Calculated results with some random noise added

When a complex of magnesium incorporated on the aluminum sublattice and nitrogen incorporated on the oxygen sublattice (Mg_Al–N_O) in rhombohedral LaAlO₃ [R-3c] is calculated with approximate DFT-HSE06, the (3+/4+) transition level above the valence band is 0.4 eV. We ran approximate DFT-HSE06 on a complex of substitutional tin and a copper interstitial (Sn_Si–Cuᵢ) in diamond cubic Si [Fd-3m] and found that its association energy for Sn_Si× + Cuᵢ× -> (Sn_Si-Cuᵢ)× (energy released on pairing) is 0.06 eV. When Mg on Hf's site next to a vacancy of O in HfO2 [Pca21] is calculated with approximate DFT-HSE06 (remark: the host may rearrange around Mg_Hf–v_O(+2); the host may rearrange around Mg_Hf(0)), the association energy for Mg_Hf× + Vac_O•• -> (Mg_Hf-Vac_O)•• (energy released on pairing) is 1.91 eV. When a complex of calcium incorporated on the zirconium sublattice and nitrogen incorporated on the oxygen sublattice (Ca_Zr–N_O) in monoclinic ZrO₂ is calculated with approximate DFT-HSE06 (remark: the host may rearrange around Ca_Zr–N_O(0); the host may rearrange around Ca_Zr(0)), the association energy for neutral pair from neutral constituents (energy released on pairing) is 2.87 eV. When interstitial indium diffusion in hexagonal La₂O₃ [P-3m1] (+1 charge state) is calculated with approximate DFT-HSE06, the (0 0 1) in-plane migration barrier is 0.58 eV. We ran approximate DFT-HSE06 on Y on Zr's site next to Y on Zr's site in ZrSiO4 [I41/amd] and found that its association energy for neutral pair from neutral constituents (energy released on pairing) is 0.54 eV. We ran approximate DFT-HSE06 on a complex of sulfur incorporated on the nitrogen sublattice and silicon incorporated on the aluminum sublattice (S_N–Si_Al) in 2H-AlN and found that its (1+/2+) double donor level above the valence band is 3.94 eV. When a complex of nitrogen incorporated on the carbon sublattice and antisite silicon on the carbon sublattice (N_C–Si_C) in 4H-SiC [P6₃mc] is calculated with approximate DFT-HSE06, the association energy for neutral pair from neutral constituents (energy released on pairing) is -0.1 eV.